# Properties predicted by machine learning for possibly hypothetical materials (not simulated directly)

Crystal  Space group  System  Theory  Remark  Result
Sr2Pt4Bi3Sb  P-4m2  (112) surface  ML-r²SCAN  -  WF 3.88 eV
monoclinic CuGeF4  Cc, #9  -  ML-r²SCAN  -  estimated VBM–CBM gap 1.33 eV
(11-20) rhombohedral MgNiO2 surface  R-3m, #166  -  ML-r2SCAN+U  -  ionization potential 5.02 eV
(10-11) rhombohedral Ti2BeGa3 surface  R-3m, #166  -  ML-r²SCAN  -  H adsorption energy (r2SCAN) -0.50 eV
Cd0.8125Mg0.1875S0.75Se0.25/AlP0.5Sb0.5 on InP(001)  -  -  ML-HSE06 + spin-orbit coupling  this method failed a lab check  valence-band edge of Cd0.8125Mg0.1875S0.75Se0.25 above that of AlP0.5Sb0.5 -1.40 eV
cubic Cs3Rb3V2O8  P213, #198  -  ML-r2SCAN+rVV10  without LO-TO splitting  top zone-centre optical mode 883 cm-1
orthorhombic Sc2CuSbS5  Cmc21, #36  -  ML-r²SCAN  -  CBM effective mass 0.89 mₑ
Tc7Mo7IrOsSe32  Cmcm  -  ML-r2SCAN+rVV10  -  formation energy -0.56 eV atom⁻¹
(0001) trigonal KSc2SbTe2 surface  P-3m1, #164  -  ML-r²SCAN  -  ionization potential 1.34 eV
amorphous Sn65Si25Fe10 oxide  -  -  ML-r2SCAN+rVV10  a learned potential made the glass  formation energy -2.03 eV atom⁻¹
tetragonal In  I41/amd, #141  dilute solid solution of manganese  ML-r²SCAN  -  enthalpy of dissolution of the solute from its elemental form 0.47 eV
cubic Hf6Fe16Ga7Ge  Fm-3m, #225  -  ML-r2SCAN, quasi-harmonic to first order  -  r²SCAN orientation-averaged coefficient of linear thermal expansion at 300 K 9.9 10⁻⁶/K
lanthanum germanium titanium oxynitride glass (Ge/(La+Ge+Ti) = 0.4, Ti/(La+Ge+Ti) = 0.13, N/(N+O) = 0.23)  -  -  an ML model of a learned potential  -  dens. 5.25 g/cm^3
orthorhombic Hf2NbB6  Cmmm, #65  -  ML-r²SCAN  -  plasma energy ħω_p 5.66 eV
(1 1 0) tetragonal Ca2SnS4 surface  I-42d, #122  from the bulk band edges  ML-HSE06  -  ionization potential 6.68 eV
R-3m BaSiF6(11-20) on Fm-3m Cs2SnCl6(100)  -  -  ML-r2SCAN+rVV10 with HSE06 band edges  -  valence-band edge of BaSiF6 above that of Cs2SnCl6 -3.22 eV